- F₃SY₄ (P4mm, No. 99): ML-r²SCAN estimated E_gap 0.00 eV
- CaZn₂P₂(0001) [P3̄m1] contacted by LaZn(110) [Pm3̄m]: ML-r2SCAN+rVV10 with HSE06 band edges (remark: this method failed a lab check) Schottky barrier to the conduction band 0.70 eV
- InSe(0001) [P6₃/mmc] contacted by RuAl(111) [Pm3̄m]: ML-r2SCAN+rVV10 with HSE06 band edges (remark: this method failed a lab check) Schottky barrier to the conduction band 0.41 eV
- LaNaO₆WZn (P2₁/m, No. 11): ML-r2SCAN+U hole effective mass mh* 2.79 m_0
- a-La₃₉Sn₁₂Se₃₇S₁₂ (at.%): ML-r²SCAN (remark: a learned potential made the glass) εs 26.2
- Bi₂O₆ZnZr (R3, No. 146): ML-HSE ΔEf -1.87 eV per atom
- I4/mmm TiAl3(112) on Pm-3m HoMg(100): ML-r2SCAN+rVV10 (remark: this method failed a lab check) work of separation 2.40 J m⁻²
- Ca₂Nb₂O₇ (P1̄, No. 2): ML-r²SCAN conduction-band effective mass 7.3 m_0